Neural-network predictions for possibly hypothetical materials (not simulated directly)

Calculations on Ag vacancy in Ag9SbAs2S12 (Pmn21) with ML-r²SCAN+rVV10 with HSE06 band edges (remark: further charges may be stable) yield a trap level Et − Ev (0/1-) of 0.1 eV.

With ML-HSE06, we obtain for a magnesium dopant on an indium site in Al2 Ca1 In2 Se2 Te4 (P3) (remark: further charges may be stable) a trap level Et − Ev (0/1-) of 0.3 eV.

With ML-DD-RSH-CAM, we obtain for Mn on Mg's site in Ca2Mg2GeSi (P4mm) (remark: further charges may be stable) a trap level Et − Ev (0/1-) of 0.3 eV.

With ML-DD-RSH-CAM, we obtain for O vacancy in Ac3BiO6 (R-3) (remark: further charges may be stable) a trap level Et − Ev (0/1-) of 3.6 eV.

With ML-r²SCAN+rVV10 with HSE06 band edges, we obtain for a lithium dopant on a magnesium site in Ba2 Mg1 P2 (Cmc2_1) (remark: further charges may be stable) a trap level Et − Ev (0/1-) of 0.1 eV.

With ML-HSE06, we obtain for Ge on N's site in BaGe7N10 (Pc) (remark: further charges may be stable) a trap level Et − Ev (0/1-) of 2.4 eV.

Calculations on a nitrogen dopant on a sulfur site in Ag1 Ga1 S4 Si1 (I-4) with ML-r²SCAN with HSE06 band edges (remark: further charges may be stable) yield a trap level Et − Ev (0/1-) of 1.0 eV.

With ML-DD-RSH-CAM, we obtain for an aluminum dopant on an antimony site in Nd3 O7 Sb1 (P-1) (remark: further charges may be stable; 4f levels left out) a trap level Et − Ev (0/1-) of 2.1 eV.